These calculated values have been blurred a little, so none is exact

* MgO (space group Fm-3m), Ga on Mg's site next to interstitial H: approximate HSE06 binding energy (positive if they attract) (Ga_Mg(+1) + H_i(-1) → Ga_Mg–H_i(0)) 1.58 eV
* 4H-SiC (space group P6₃mc, #186), Ti–vacancy defect pair (Ti_Si–V_Si): approximate HSE06 (remark: Ti_Si–v_Si(0) can rearrange into a lower defect; Ti_Si–v_Si(-1) can rearrange into a lower defect; Ti_Si–v_Si can rearrange into a lower defect) transition level above valence band (0/-1) 1.15 eV
* sapphire (Al₂O₃), C–vacancy defect pair (C_Al–V_Al): approximate HSE06 transition level above valence band (+3/+2) -0.24 eV
* c-Si, Al–S defect pair (Al_Si–S_Si): approximate HSE06 binding energy (positive if they attract) (Al_Si(-1) + S_Si(+1) → Al_Si–S_Si(0)) 1.05 eV
* ZB GaAs, Se–vacancy defect pair (Se_As–V_Ga): approximate HSE06 (remark: v_Ga can rearrange into a lower defect) binding energy (positive if they attract) (Se_As(+1) + v_Ga(-3) → Se_As–v_Ga(-2)) 1.48 eV
* bixbyite In2O3 (space group Ia-3), N on O's site next to interstitial H: approximate HSE06 binding energy (positive if they attract) (Fermi level at mid-gap) -0.11 eV
* rhombohedral perovskite LaAlO₃, vacancy–H defect pair (V_La–Hᵢ): approximate HSE06 (remark: the host may rearrange around v_La–H_i(0)) binding energy (positive if they attract) (between neutral defects) 7.06 eV
* alpha-Ge, Al–Ga defect pair (Al_Ge–Ga_Ge): approximate HSE06 (remark: Al_Ge–Ga_Ge(0) may not be converged; Al_Ge–Ga_Ge(-1) may not be converged) transition level above valence band (0/-1) -0.33 eV
* bulk 2H-MoS₂ (space group P6₃/mmc, #194), interstitial Li (Liᵢ) diffusion, 1+ charge state: approximate HSE06 migration barrier (within the (0 0 1) plane) 0.61 eV
* wurtzite AlN (space group P63mc), Ca on Al's site next to Si on Al's site: approximate HSE06 binding energy (positive if they attract) (Ca_Al(-1) + Si_Al(+1) → Ca_Al–Si_Al(0)) 0.91 eV
* baddeleyite-type HfO₂, Ba–Cu defect pair (Ba_Hf–Cuᵢ): approximate HSE06 transition level above valence band (+2/+1) 1.11 eV
* bixbyite Y₂O₃ (space group Ia-3, #206), diffusion of Y-site Sc via Y vacancies, 3- charge state: approximate r2SCAN migration barrier (in all three dimensions) 2.53 eV
* monoclinic HfZrO₄ (space group Pc, #7), W–Y defect pair (W_Hf–Y_Hf), atomically ordered alloy: approximate HSE06 (remark: some electrons of W_Hf–Y_Hf(-4) may be the host's own; some electrons of W_Hf–Y_Hf(-5) may be the host's own; W_Hf–Y_Hf(-5) may not be converged) transition level above valence band (-4/-5) 5.63 eV
* bulk 2H-WSe₂ (space group P6₃/mmc, #194), interstitial Ru (Ruᵢ) diffusion, neutral charge state, unpaired electrons: 2: approximate r2SCAN migration barrier (within the (0 0 1) plane) 1.38 eV
* wurtzite GaN, Fe–N defect pair (Fe_Ga–Nᵢ): approximate HSE06 transition level above valence band (+2/+1) 0.38 eV
* beta-Ga2O3 (space group C2/m), C on O's site next to Ca on Ga's site: approximate HSE06 (remark: the host may rearrange around C_O–Ca_Ga(+3); C_O–Ca_Ga(+3) may not be converged; the host may rearrange around C_O–Ca_Ga(+1)) transition level above valence band (+3/+1) 2.59 eV
* zinc-blende ZnS (space group F-43m), vacancy of Zn next to a vacancy of Zn: approximate HSE06 (remark: v_Zn–v_Zn(-4) is lower with its parts further apart; v_Zn–v_Zn(-4) may not be converged; v_Zn–v_Zn can rearrange into a lower defect) binding energy (positive if they attract) (v_Zn(-2) + v_Zn(-2) → v_Zn–v_Zn(-4)) -1.67 eV
* wurtzite ZnO (space group P6₃mc, #186), interstitial Li (Liᵢ) diffusion, 1+ charge state: approximate r2SCAN migration barrier (along [0 0 1]) 0.95 eV
* beta-Si3N4 (space group P63/m), Mg on Si's site next to P on Si's site: approximate HSE06 binding energy (positive if they attract) (Mg_Si(-2) + P_Si(-1) → Mg_Si–P_Si(-3)) -0.13 eV
* rutile GeO₂, As–vacancy defect pair (As_Ge–V_O): approximate HSE06 binding energy (positive if they attract) (As_Ge(+1) + v_O(0) → As_Ge–v_O(+1)) 1.44 eV
* zircon-type HfSiO₄, F–P defect pair (F_O–P_Si): approximate HSE06 binding energy (positive if they attract) (F_O(+1) + P_Si(+1) → F_O–P_Si(+2)) -1.55 eV
* zinc-blende GaP (space group F-43m, #216), Zn–vacancy defect pair (Zn_Ga–V_P): approximate HSE06 (remark: v_P can rearrange into a lower defect) binding energy (positive if they attract) (Zn_Ga(-1) + v_P(0) → Zn_Ga–v_P(-1)) 0.33 eV
* hexagonal BN, C–vacancy defect pair (C_N–V_B): approximate HSE06 (remark: C_N–v_B(-3) may not be converged; C_N–v_B can rearrange into a lower defect; v_B(-3) may not be converged; v_B can rearrange into a lower defect) binding energy (positive if they attract) (Fermi level at the conduction band's bottom) -1.75 eV
* Si2N2O (space group Cmc21), C on N's site next to N on O's site: approximate HSE06 transition level above valence band (-1/-2) 3.36 eV
* hexagonal La₂O₃, N–vacancy defect pair (N_O–V_O): approximate HSE06 (remark: N_O–v_O(+7) has rearranged away from the named sites; N_O–v_O(+7) may not be converged; the host may rearrange around N_O(+5); N_O(+5) may not be converged; a level of N_O–v_O may be missing) binding energy (positive if they attract) (N_O(+5) + v_O(+2) → N_O–v_O(+7)) -0.78 eV
* CuAu-I ordered InGaAs2 (space group P-4m2), Zn on Ga's site next to a vacancy of Ga, an ordered alloy: approximate HSE06 (remark: Zn_Ga–v_Ga(-1) can rearrange into a lower defect; Zn_Ga–v_Ga can rearrange into a lower defect; v_Ga can rearrange into a lower defect) binding energy (positive if they attract) (Zn_Ga(-1) + v_Ga(-1) + h⁺ → Zn_Ga–v_Ga(-1)) 0.09 eV
* cubic Sc₂O₃ (space group Ia-3, #206), F–Si defect pair (F_O–Si_Sc): approximate HSE06 transition level above valence band (0/-2) 5.01 eV
* rock-salt TiC (space group Fm-3m, #225), diffusion of Ti-site Ta via Ti vacancies: approximate r2SCAN (remark: The search reached its limit of time before it had tried every likely hop, so a lower path is likelier than usual; The C atoms round a vacancy of Ti can bond to each other in many ways, of which a search meets only some) migration barrier (in all three dimensions) 6.69 eV
* zinc-blende SiGe, C–Ga defect pair (C_Si–Ga_Si), atomically ordered alloy: approximate HSE06 (remark: C_Si–Ga_Si(-1) can rearrange into a lower defect; C_Si(0) can rearrange into a lower defect) binding energy (positive if they attract) (between neutral defects) 0.27 eV
* m-ZrO₂, F–Sr defect pair (F_O–Sr_Zr): approximate HSE06 (remark: the host may rearrange around F_O–Sr_Zr(+2); the host may rearrange around Sr_Zr(0)) binding energy (positive if they attract) (F_O(+1) + Sr_Zr(0) + h⁺ → F_O–Sr_Zr(+2)) 0.71 eV
* SnO2 (space group P42/mnm), F migration by the interstitial mechanism, rutile, charge +1: approximate HSE06 migration barrier (along [1 1 0]) 2.18 eV
* 2H-WS2 (space group P63/mmc), interstitial H: approximate HSE06 transition level above valence band (0/-1) 1.4 eV